Surrogate-model predictions for known or invented materials (not first-principles results):

[ML-r2SCAN and r2SCAN+rVV10] KRbBa2Sb2 (space group P63/mmc): electronic contribution to the dielectric constant = 7.1
[ML-r2SCAN] trigonal Zr3Zn2Ga (space group P3m1): K_0 = 108 GPa
[ML-r2SCAN] (01-11) trigonal Ti4Cu7Ge surface (space group P-3m1): work function φ = 4.0 eV
[ML-r2SCAN] V5Cr4Zn (space group P4/mmm), (102) surface: H adsorption energy (r2SCAN) = -1.1 eV
[ML-r2SCAN+U] monoclinic Na2ZnNiH6 (space group P21/c): hole mass = 0.7 m₀
[ML-r2SCAN] monoclinic RhAuIn2 (space group P21): unscreened plasma frequency = 3.5 eV
[ML-r2SCAN+rVV10] amorphous Ta0.29Se0.71 (remark: a learned potential made the glass): formation energy per atom (E_form) = -0.8 eV atom⁻¹
[ML-r2SCAN with HSE06 band edges] VCo2Ga/c-BN(001) metal-semiconductor junction (remark: this method failed a lab check): n-type SBH = 3.1 eV
[ML-r2SCAN+rVV10] amorphous Al0.52Zr0.41La0.07O1.705 (remark: a learned potential made the glass): modulus of elasticity in tension = 136 GPa
[ML-r2SCAN with HSE06 band edges] tetragonal PdS (space group P42/m), N_{S} defect (remark: further charges may be stable): trap level E_t − E_v (0/1−) = 0.7 eV
[ML-r2SCAN] monoclinic Ba2Sc2Se5 (space group C2/c) (remark: without LO-TO splitting): top zone-centre optical mode = 297 cm-1
[ML-r2SCAN+rVV10] Pt(111) on a Mg-terminated aluminium diboride-type MgB2(0001) substrate (remark: this method failed a lab check): ideal work of separation = 4.5 J/m2
[ML-r2SCAN+U] monoclinic Ni(ClO3)2 (space group P21): CBM effective mass = 16 m₀
[ML-HSE06] InSc7N8 (space group Cm), N on Sc's site (remark: further charges may be stable): trap level E_t − E_v (0/1−) = 1.3 eV
[ML-r2SCAN] LaScC2 (space group P21/c) (remark: without LO-TO splitting): top zone-centre optical mode = 1232 cm-1
[ML-r2SCAN+rVV10] (0001) rhombohedral Zr9V3Zn8S16 surface (space group R-3m): work function φ = 4.7 eV
[ML-r2SCAN+rVV10] Fm-3m BaF2(110) on Ia-3 Y2O3(110), fit 2 (remark: this method failed a lab check): ideal work of separation = 1.2 J/m2
[ML-r2SCAN] cubic SrY2Sc3Si4Ge2 (space group Fm-3m), neutral v_{Sr} defect, strontium-rich environment: defect formation energy = 1.8 eV
[ML-r2SCAN with HSE06 band edges] Nb3Ge/Ge(111) metal-semiconductor junction (remark: this method failed a lab check): n-type SBH = 0.5 eV
[ML-r2SCAN+rVV10] Sn(100) on Ta-ended TaB2(0001) (aluminium diboride structure) (remark: this method failed a lab check): ideal work of separation = 3.4 J/m2
[ML-r2SCAN] fcc Ni, dilute Rh solute: enthalpy of solution from the pure element = 0.2 eV
[ML-r2SCAN] ZrW2/GaAs(100) metal-semiconductor junction: interface energy = 0.2 J/m2
[ML-r2SCAN+rVV10] rhombohedral Li4Y3SbSe8 (space group R-3m): E_f = -1.6 eV atom⁻¹
[ML-HSEsol] MgAl4SiAs6 (space group I-42d): E_f = -0.5 eV atom⁻¹
[ML-r2SCAN+rVV10] Ru(0001) on a WSi-terminated W5Si3-type W5Si3(110) substrate (remark: this method failed a lab check): ideal work of separation = 5.3 J/m2
[ML-LDA] Ba2Y2Sc2SiRu2N2O8 (space group I4/mmm): K_0 = 171 GPa
[ML-r2SCAN with HSE06's shift] amorphous Hf0.49Lu0.31Nb0.2O1.945 (remark: a learned potential made the glass; this method failed a lab check): predicted Tauc optical gap = 4.5 eV
[ML-r2SCAN] (11-22) hexagonal HfTiAsP surface (space group P-6m2): surface energy = 1.6 J/m2
[ML-r2SCAN] (0001) rhombohedral Sr4Ca2Sm3Ta3O18 surface (space group R3m), from the bulk band edges (remark: 4f levels left out): ionization energy = 4.2 eV
[ML-r2SCAN and r2SCAN+rVV10] monoclinic BaZn2CdS4 (space group P21): electronic contribution to the dielectric constant = 5.3
[ML-r2SCANh] hexagonal SrY2O4 (space group P63) (remark: without LO-TO splitting): top zone-centre optical mode = 628 cm-1
[ML-r2SCAN] (10-11) hexagonal V2MoC3 surface (space group P63/mmc): surface energy = 2.9 J/m2